Machine-learning estimates, not calculations

Compound  Theory  Remark  Work of separation [J/m²]
V3B2(100)/CoPt(001) stack  surrogate r2SCAN+rVV10  -  5.38
TmTl(110)/Si(100) stack  surrogate r2SCAN+rVV10  this method failed a lab check: work of separation  2.13
CaZrO3(100)/BiGaO3(001) stack  surrogate r2SCAN+rVV10  -  1.62
Sn(110)/cubic GeTe(111) stack  surrogate r2SCAN+rVV10  this method failed a lab check: work of separation  0.68
Fm-3m CoSi2(111) on P63/mmc Li3As(0001)  surrogate r2SCAN+rVV10  this method failed a lab check: work of separation  0.9
YZn(100)/PtCoO2(0001) stack  surrogate r2SCAN+rVV10  -  6.1
Ce(001) on Nb2O5(111) (B-type pentoxide structure)  surrogate r2SCAN+rVV10  this method failed a lab check: a work of adhesion's change between two substrates  2.64
YIr2(111)/Cu3Sn(100) stack  surrogate r2SCAN+rVV10  -  3.27
BiOBr(001)/CaF2(110) stack  surrogate r2SCAN+rVV10  -  0.23
NbTe4(110)/Y2BiO2(101) stack  surrogate r2SCAN+rVV10  -  0.99
Nb3B2(111)/AgAlSe2(110) stack  surrogate r2SCAN+rVV10  this method failed a lab check: work of separation  2.63
P63/mmc AuSn(10-10) on P-3m1 HfSe2(0001)  surrogate r2SCAN+rVV10  this method failed a lab check: work of separation  0.42
Fm-3m Co(110) on Pca21 HfO2(110)  surrogate r2SCAN+rVV10  this method failed a lab check: work of separation  2.44
ZrMo2(111)/BaSe(100) stack  surrogate r2SCAN+rVV10  this method failed a lab check: work of separation  1.57
P-3m1 PtTe2(0001) on Pm-3n V3Ge(100)  surrogate r2SCAN+rVV10  -  2.11
ScAl3(111)/Ti3AlC(111) stack  surrogate r2SCAN+rVV10  -  3.94